Machine-learning estimates (not calculations):

| crystal | symmetry | theory | result |
|---|---|---|---|
| YbSc4Zn13Ga6Os2 | Cm | ML-r2SCAN | elastic stiffness C13 64 GPa |
| AuPt3 | P6_3/mmc | ML-r2SCAN | interband part of Im ε(ω) at a photon energy of 1.5 eV 25.9 |
| Sr6Ac5Ce15Al20Zn2F4 | I-4 | ML-r2SCAN+rVV10 | spin-orbit-corrected formation energy per atom -0.84 eV atom⁻¹ |
| MnOs4Pd3S16 | Cm | ML-r2SCAN | energy advantage of parallel spin alignment over the best alternative arrangement -2 meV per magnetic atom |
| Y5Rh4 | P2_1/c | ML-r2SCAN | F_vib(298 K) -48 meV/atom |
| Pnma SrZrO3(010) on P-3m1 SrMg2Bi2(0001), fit 2 | - | ML-r2SCAN+rVV10 | interface dipole (ID) -1.24 eV |
| Sm(SeO4)(OH) | P2_1/c | ML-HSE06 | optical index n 1.75 |
| CrNi6Ge | P4/mmm | ML-r2SCAN | spin polarization at EF 69 % |